Task: estimate the ML-hybrid DFT (HSE06) result for Mg₈Cd₂Ge₂Te₃S₃ (Pmn2₁).
Answer: optical dielectric constant 6.4

Q: What does ML-DFT (r2SCAN) give for BTiNbO6 (Cm)?
A: The optical dielectric constant is 5.0.

Q: What does ML-DFT (r2SCAN) give for BeZnCd₂As₂I₂ (P2₁/m)?
A: The r2SCAN-calculated ε_inf is 6.8.

Q: What does ML-DFT (r2SCAN) give for LiLa2Al3NiF18 (P-1)?
A: The optical dielectric constant is 2.2.

Task: estimate the ML-DFT (r2SCAN) result for Ag2GaO(BO3) (P-3).
Answer: optical dielectric constant 4.0

Q: What does ML-DFT (r2SCAN) give for ScGaBi2O8 (Cm)?
A: The optical dielectric constant is 5.8.

Task: estimate the ML-hybrid DFT (HSE06) result for Sr₂YInS₅ (Cmc2₁).
Answer: optical dielectric constant 5.2

Task: estimate the ML-DFT (r2SCAN) result for Sr₂ZnSbN (Cmc2₁).
Answer: optical dielectric constant 8

Q: What does ML-DFT (r2SCAN) give for Y₂Hf₂O₅S₂ (I4/mmm)?
A: The optical dielectric constant is 4.7.

Task: estimate the ML-DFT (r2SCAN) result for ordered Cs₁.₅Li₀.₅S (R-3c).
Answer: r2SCAN-calculated ε_inf 3.4

Q: What does ML-DFT (r2SCAN) give for YAuS₂ (R-3m)?
A: The r2SCAN-calculated ε_inf is 5.6.

Q: What does ML-DFT (r2SCAN) give for Na₅B₂P₃O₁₃ (P2₁)?
A: The r2SCAN-calculated ε_inf is 2.3.